Estimates, from a fitted model

Table. ML-estimated volume per atom [Å^3].
RuTiSr4Se8: 26
Cs4P21I: 29
KH8C12BrN2: 12.2
Sr3K2P4O14: 14.9
C9H11OS2: 10.5
BaGe4FeN5O3: 14.1
CoNb4As: 16.2
Nb2B3: 10.1
CuC5H7BrO2 [P-1]: 10.8
BaV2(SO4)2·H2O: 12.4
V2Ti2Na2O: 16.4
Mn0.02B5.98Pb3O11F2: 11.3
Eu3Ba3KC6O20: 13.4
monoclinic O6H2AlBr3 [P21/c]: 15.4
CaFeHS3 [P21/c]: 19.1
InHg7Se6Cl5: 27
In2RuSb2: 24
Mn0.94Cr0.06B2: 7.9
PtBe: 11.3
VH6S2SeNO5: 11.0
Co0.25Ni0.75In4: 22
C7H5TaO5Ni: 11.7
Ca7Ge3O12F2: 13.8
SrBa2Te3: 40
H2SeI3O: 26
Li4MgN6H12: 8.5
Na11Se6I3N2O: 26
Li3Er2CsTe5: 31
Nb3Rb5K6H2S14: 29
AgAs3Pb6Cl2O11: 17.8
La4EuSO9: 15.5
AgZnAlSe3: 24